According to ML-DFT (r2SCAN), Ca/Ru site exchange in pyrochlore Ca2Ru2O7 (charge: 0) has an energy to exchange two nearby atoms of 1.88 eV.
According to ML-r2SCAN+rVV10 with HSE06 band edges, La2SiO5(−101) with a CuPd(110) overlayer has an electron barrier of 3.20 eV.
According to ML-DFT (r2SCAN), a neutral missing oxygen atom in monoclinic Nd2CuAlO6 (P21/c) (μ_O at the O-rich limit) has a formation energy of 2.34 eV.
According to ML-r2SCAN+rVV10 with HSE06 band edges, GaAs(110) covered by RbYS2(11-20) has a valence offset (film less substrate) of -1.55 eV.
According to ML-r2SCAN+U, monoclinic Ba15CaCu8O24 (C2) has a bulk modulus of 88 GPa.
At the ML-DFT (r2SCAN) level, the (110) surface of La2(SiN2)3 (C2/c) shows a surface energy of 1.53 J/m2.
At the ML-DFT (r2SCAN) level, rhombohedral K2SrCr2O8 (R-3m) shows a mean lattice thermal conductivity with one isotope of each element at 300 K by the Boltzmann equation in r2SCAN of 0.84 W/(m K).
According to ML-r2SCAN+rVV10 with HSE06 band edges, TiO2(101) (I41/amd) covered by LaTaO4(100) has a valence offset (film less substrate) of 0.10 eV.